Nb₄CdC₂S (P6̄m2) by ML-DFT (r2SCAN) => L* 75
Ca₂YHfP₄ (P2/m) by ML-DFT (r2SCAN) => L* 66
MnCoSi₂ (P2₁) by ML-DFT (r2SCAN) => L* 74
ScInRu (Amm2) by ML-DFT (r2SCAN) => L* 76
PaZrSn (Pmn2₁) by ML-DFT (r2SCAN) => L* 78
Mg₂CeNbB₄ (P2/m) by ML-DFT (r2SCAN) => L* 76
LaAgSi (Immm) by ML-DFT (r2SCAN) => L* 73
Hf₉Sc₄Mn₂Ga₉Cu₂ (P4/mmm) by ML-DFT (r2SCAN) => L* 77
Al₂Au₄Zn₃Bi (P4̄m2) by ML-DFT (r2SCAN) => L* 88
Rh₄ZnIn₃ (P4/mmm) by ML-DFT (r2SCAN) => L* 77
Sc₁₄Mn₄Al₁₁ (Amm2) by ML-DFT (r2SCAN) => L* 78
BaCu₆Al₁₂ (R3̄m) by ML-DFT (r2SCAN) => L* 86
La₃In₂Ge₄ (C2/m) by ML-DFT (r2SCAN) => L* 77
Zr₁₆PtRh₃Au₈ (R32) by ML-DFT (r2SCAN) => L* 79
TiY₉Sc₂ (P4/mmm) by ML-DFT (r2SCAN) => L* 76
Tm₄SnCo₂P (P6̄m2) by ML-DFT (r2SCAN) => L* 74
HfTaP₂ (P3̄m1) by ML-DFT (r2SCAN) => L* 77
AlGe (P1̄) by ML-DFT (r2SCAN) => L* 79
ErRu₂Zr₂ (I4/mmm) by ML-DFT (r2SCAN) => L* 77
Mn2Ru2ZnPtAl2 (P-4m2) by ML-DFT (r2SCAN) => L* 76
Pt₅Mg (Pmmn) by ML-DFT (r2SCAN) => L* 87
MoSb₂Te (P2₁/c) by ML-DFT (r2SCAN) => L* 75
Sr₃Au₄Sn₂ (C2/m) by ML-DFT (r2SCAN) => L* 79
ZrNbSi₄ (P2₁/m) by ML-DFT (r2SCAN) => L* 77
Y₂NiIr₇ (I4₁md) by ML-DFT (r2SCAN) => L* 84
ScNi6SiIr3 (P-6) by ML-DFT (r2SCAN) => L* 82
Sr3NiCu2 (Cmcm) by ML-DFT (r2SCAN) => L* 78
Ca₂Mg₃Ag₄ (P3̄m1) by ML-DFT (r2SCAN) => L* 91
Mg5InAl2 (I4/mcm) by ML-DFT (r2SCAN) => L* 93
Ti₆ZnIn₅ (Cmmm) by ML-DFT (r2SCAN) => L* 75
MgRhPd (C2/c) by ML-DFT (r2SCAN) => L* 84
Mn3Fe3Co3Si4 (Amm2) by ML-DFT (r2SCAN) => L* 77